Values estimated by a neural network for materials that may not exist (not simulated directly):

ML-r2SCAN+rVV10 predicts that ErNiSb in F4̄3m (remark: 4f levels left out) has an estimated E_gap of 0.37 eV.

ML-r²SCAN predicts that VPdZn in Pmma has an estimated E_gap of 0.00 eV.

ML-r²SCAN predicts that ZrMn₁₁B in P1 has an estimated E_gap of 0.00 eV.

ML-r2SCAN+rVV10 gives LiBe2AsSe4 in I-4 an estimated E_gap of 1.18 eV.

ML-r2SCAN+rVV10 gives Sr₁₆Ge₃As₂Se₇ in P1 an estimated E_gap of 0.87 eV.

ML-r²SCAN predicts that Zn₂OSe in Pna2₁ has an estimated E_gap of 1.30 eV.

ML-r2SCAN+rVV10 predicts that Ti₃NbBi₄ in Pmmn has an estimated E_gap of 0.00 eV.

ML-r²SCAN gives MoReSi₂ in P4mm an estimated E_gap of 0.00 eV.

ML-r2SCANh predicts that K₃₆CrAg₁₇Sb₁₈ in P1̄ has an estimated E_gap of 1.49 eV.

ML-r²SCAN gives Ni₂SnO₆ in Pnnm an estimated E_gap of 0.38 eV.

ML-r²SCAN predicts that YAsO₄ in I4₁/a has an estimated E_gap of 4.95 eV.

ML-r²SCAN predicts that Sc₂Ni₂Zn in P4/mbm has an estimated E_gap of 0.00 eV.

ML-r²SCAN gives Gd₂₄BiGa₇O₄₈ in I4₁md an estimated E_gap of 2.95 eV.

ML-r²SCAN gives Ca₂BiZrO₆ in R3 an estimated E_gap of 0.40 eV.

ML-r²SCAN predicts that La6CuSn2 in P-62m has an estimated E_gap of 0.00 eV.

ML-r2SCAN+U gives SrMg₇Zr₈O₂₄ in R3 an estimated E_gap of 5.03 eV.